A fitted model's guesses for known or invented materials (not first-principles results)

At the ML-r2SCAN+U and PBEsol+U level, ZnMo2O6 [Cc] shows a total (electronic + ionic) dielectric constant of 27.0.
At the ML-r2SCAN+rVV10 level, orthorhombic copper germanide (001) covered by monoclinic alumina(100) (remark: this method failed a lab check) shows an interfacial work of separation of 0.59 J m⁻².
At the ML-r2SCAN+U level, Ca3(AsO4)2 [P21] shows a shear modulus of 34.2 GPa.
At the ML-GGA-PBEsol level, CrBPtW [Amm2] shows an intrinsic resistivity at 300 K of 51 μΩ-cm.